Machine-learning estimates, not calculations

estimated HSE06 run on β-Si3N4, 1NN complex of an extra O atom between lattice sites with substitutional P on the N site (remark: shallow levels aren't counted) finished: E(+3/+2) − E_VBM = 0.5 eV
ML-predicted HSE06 run on HfZrO4 (space group Pc), nearest-neighbour pair of the Hf monovacancy and substitutional Ag on the Zr site, an ordered alloy (remark: shallow levels aren't counted) finished: E(-3/-4) − E_VBM = 2.29 eV
ML-estimated HSE06 run on 4H-SiC, Pd substituting for Si paired with an extra, interstitial Co atom (remark: shallow levels aren't counted) finished: ε(+1/0) above the valence band maximum = 0.99 eV
ML-estimated HSE06 run on HfO2 (space group Pca21), lutetium atom occupying a hafnium site next to tantalum at a hafnium site (remark: shallow levels aren't counted) finished: transition level above valence band (+1/0) = 0.42 eV
surrogate HSE06 run on β-Ga2O3, extra, interstitial Mn atom beside a Lu_Ga substitution (remark: shallow levels aren't counted) finished: ε(+1/0) referenced to the valence band edge = 3.53 eV
estimated HSE06 run on rutile SnO2, N on O's site next to Y on Sn's site (remark: shallow levels aren't counted) finished: ε(+4/+3) − E_V = 0.97 eV
ML-predicted HSE06 run on α-Al2O3, complex of chlorine at an oxygen site and strontium on the aluminum site (remark: shallow levels aren't counted) finished: +3/+2 ionization level above the VBM = 0.01 eV
estimated HSE06 run on bulk 2H-WS2, F_S-N_S complex (remark: shallow levels aren't counted) finished: transition level for 0/-1 relative to the VBM = 1.26 eV
ML-estimated HSE06 run on silicon, S on Si's site next to interstitial Fe (remark: shallow levels aren't counted) finished: transition level above valence band (+1/0) = 0.68 eV
surrogate HSE06 run on rock-salt MgO, Cl_O substitutional defect directly beside As at a site normally held by O (remark: shallow levels aren't counted) finished: transition level above valence band (+1/0) = 2.75 eV
ML-estimated HSE06 run on α-quartz SiO2, nearest-neighbor pair of a N interstitial and a Zn_Si substitution (remark: shallow levels aren't counted) finished: thermodynamic +1/0 level above the valence band = 1.81 eV
ML-estimated HSE06 run on bixbyite In2O3 (space group Ia-3), Mo_In-Ti_In pair (remark: shallow levels aren't counted) finished: energy of the +3/+2 transition above the valence band top = 2.07 eV